Machine-learning estimates, not calculations

Ca(001)/TaN-terminated Ta2N(10−11) (ε-Fe2N type); ML-r2SCAN+rVV10 (remark: this method has passed no lab check, and failed one on pairs that react); work of interfacial separation per unit area 1.91 J m-2
Fm-3m Co2FeAl(110) on Pnma SrZnO2(100); ML-r2SCAN+rVV10 (remark: this method failed a lab check: work of separation); interface separation energy 1.58 J m-2
orthorhombic Ru2Si(010) on an orthorhombic V3B4(001) substrate; ML-r2SCAN+rVV10; interface separation energy 5.35 J m-2
I41/amd WB(001) on Pm-3m HoHg(100); ML-r2SCAN+rVV10; interface separation energy 3.46 J m-2
B2 YbIn(110) on a Co2Si-type Ni2Ge(100) substrate; ML-r2SCAN+rVV10; interface separation energy 2.67 J m-2
P42/mnm RuO2(100) on P-3m1 CaMg2As2(0001); ML-r2SCAN+rVV10 (remark: this method failed a lab check: work of separation); interface separation energy 1.38 J m-2
MgCu2-type ScNi2(110) on an orthorhombic Ag2GeO3(001) substrate; ML-r2SCAN+rVV10 (remark: this method failed a lab check: work of separation); interface separation energy 3.91 J m-2
face-centered cubic Pd(100) on a tetragonal Mo2B(001) substrate; ML-r2SCAN+rVV10; interface separation energy 5.43 J m-2
Cu3Au-type NbIr3(110) on a face-centered cubic Rh(110) substrate; ML-r2SCAN+rVV10; interface separation energy 6.79 J m-2
TaN(11-20) (P-6m2) on a rhombohedral Al6Ge5(10-11) substrate; ML-r2SCAN+rVV10 (remark: this method failed a lab check: work of separation); interface separation energy 3.25 J m-2
rhombohedral Sr3P2O8(01-12) on a cubic NaBr(110) substrate; ML-r2SCAN+rVV10; interface separation energy 0.48 J m-2
fluorite-type PtIn2(110) on a 3C-Ag(111) substrate; ML-r2SCAN+rVV10; interface separation energy 1.84 J m-2
AgMg(110) on TaN-ended Ta2N(−12−11) (ε-Fe2N structure); ML-r2SCAN+rVV10 (remark: this method has passed no lab check, and failed one on pairs that react); work of interfacial separation per unit area 2.31 J m-2
body-centered cubic V(100) on a tetragonal InGaSb2(100) [zincblende (110)] substrate; ML-r2SCAN+rVV10 (remark: this method failed a lab check: work of separation); interface separation energy 2.44 J m-2
tetragonal Ir3Si(001) on an orthorhombic WP2(010) substrate; ML-r2SCAN+rVV10; interface separation energy 3.38 J m-2
P42/mnm Ti2N(210) on I4/mcm Mo2B(211); ML-r2SCAN+rVV10; interface separation energy 4.28 J m-2
P63/mmc Al5C3N(0001) on Fm-3m Rb2Se(111); ML-r2SCAN+rVV10; interface separation energy 0.25 J m-2
hexagonal Zr5Si3(10-10) on a cubic SrTl(100) substrate; ML-r2SCAN+rVV10; interface separation energy 2.37 J m-2
cubic TaC(100) on a cubic MgTe2(100) substrate; ML-r2SCAN+rVV10 (remark: this method failed a lab check: work of separation); interface separation energy 0.82 J m-2
P42/nmc HfO2(100) on Pa-3 ZnSe2(110); ML-r2SCAN+rVV10; interface separation energy 0.92 J m-2
monoclinic MoO2(10-1) on a hexagonal WC(10-10) substrate; ML-r2SCAN+rVV10; interface separation energy 1.76 J m-2
trigonal Ag2F(01-11) on a rhombohedral Y2C(0001) substrate; ML-r2SCAN+rVV10; interface separation energy 3.88 J m-2
wurtzite-kesterite Ag2ZnSiS4(010) on a tetragonal CuInS2(101) substrate; ML-r2SCAN+rVV10; interface separation energy 0.62 J m-2
orthorhombic ScAlN2(010) [wurtzite (10-10)] on a rhombohedral RbLaS2(10-11) substrate; ML-r2SCAN+rVV10; interface separation energy 1.13 J m-2
Fm-3m GeTe(110) on P21/c As2Se3(010); ML-r2SCAN+rVV10; interface separation energy 0.38 J m-2
Pnma SrRuO3(100) on P42/mnm SnO2(100); ML-r2SCAN+rVV10 (remark: this method failed a lab check: work of separation); interface separation energy 2.08 J m-2
I41md TaP(001) on P-3m1 TiTe2(0001); ML-r2SCAN+rVV10; interface separation energy 2.31 J m-2
monoclinic TiO(20-1) on an orthorhombic Pb2OClF(010) substrate; ML-r2SCAN+rVV10 (remark: this method failed a lab check: work of separation); interface separation energy 0.55 J m-2
Fm-3m PbS(100) on Pm-3m CsBr(110); ML-r2SCAN+rVV10; interface separation energy 0.34 J m-2
Cmcm Zr3AlN(001) on Pm-3n Mo3Si(111); ML-r2SCAN+rVV10; interface separation energy 4.02 J m-2
I41/amd ScVO4(101) on Cmcm TlI(111); ML-r2SCAN+rVV10; interface separation energy 0.58 J m-2
tetragonal Co2B(101) on a cubic Li2Te(111) substrate; ML-r2SCAN+rVV10 (remark: this method failed a lab check: work of separation); interface separation energy 1.18 J m-2